Within ML-r2SCAN+rVV10, amorphous SiO2/La2O3-doped HfO2 (8.4 mol% SiO2 and 5.3 mol% La2O3) (remark: a learned potential made the glass) is found to have a per-atom formation energy of -3.69 eV per atom.
CaNiMnF6 in P42nm (at 300 K) was studied in ML-r2SCAN+U, where its isotopically pure κph equals 4.0 W/m-K.
rhombohedral Cu5Ga in #155 was studied in ML-r²SCAN, where its predicted electronic band gap equals 0.00 eV.
tetragonal Pt6SnU in #123 was studied in ML-r²SCAN, where its predicted electronic band gap equals 0.00 eV.
Within ML-r2SCAN+rVV10, the P–K antisite pair in triclinic K2PS5 in #2 (charge: 0) is found to have a total energy change on exchanging the positions of two nearby atoms of 3.20 eV.
hydrogen in silver at 550 K was studied in ML-r²SCAN, where its grain-boundary segregation free energy ΔG_seg equals 0.00 eV.
CaBa5Ta2O2N6 in Pm was studied in ML-r²SCAN, where its ε(0) equals 18.4.
Within ML-r2SCAN+rVV10, cubic CaF2(110) with a cubic ZnS(110) overlayer, coincidence cell 3 (remark: this method failed a lab check) is found to have a work of separation (WoS) of 0.76 J/m².